These calculated values have been blurred a little, so none is exact

The N–H complex (N_O–H_i) in baddeleyite-type HfO2 was studied in approximate HSE, where its transition level above valence band (0/-2) equals 4.26 eV.